Machine-learning estimates, not calculations

formula  method  remark  work of separation [J/m²]
Ta₂C (0001) [P3̄m1] deposited on CoGe₂ (110) [Cmce]  ML-estimated r2SCAN+rVV10  -  4.83
Ag (111) in contact with fluorite-type CeO₂ (110)  ML-estimated r2SCAN+rVV10  this method failed a lab check: a work of adhesion's change between two substrates  0.85
NbN (101̄2) [P6̄m2] deposited on V₃B₂ (100) [P4/mbm]  ML-estimated r2SCAN+rVV10  -  7.69
SrMg₂N₂ (0001) [P3̄m1] deposited on CaSO₄ (001) [Cmcm]  ML-estimated r2SCAN+rVV10  -  0.56
ZrPtGe (101) [Pnma] deposited on BiOBr (001) [P4/nmm]  ML-estimated r2SCAN+rVV10  this method failed a lab check: work of separation  0.63
MnSb (101̄0) [P6₃/mmc] deposited on FeRh (111) [Pm3̄m]  ML-estimated r2SCAN+rVV10  -  2.97
P4/mmm TiAlN2(001) [rock salt (100)] on P-6m2 WC(10-11)  ML-estimated r2SCAN+rVV10  -  3.41
Cs (100) [Im3̄m] deposited on AlSb (100) [F4̄3m]  ML-estimated r2SCAN+rVV10  this method failed a lab check: work of separation  1.27
Cu₃Au (111) in contact with zircon-type HfSiO₄ (100)  ML-estimated r2SCAN+rVV10  this method failed a lab check: a work of adhesion's change between two substrates  0.77
R32 Ni3Se2(10-11) on I4/m Hf5Te4(110)  ML-estimated r2SCAN+rVV10  -  1.04
YMg (100) [Pm3̄m] deposited on TiRu (100) [Pm3̄m]  ML-estimated r2SCAN+rVV10  -  3.68
NiSi₂ (110) [Fm3̄m] deposited on LiGa (111) [Fd3̄m]  ML-estimated r2SCAN+rVV10  -  1.25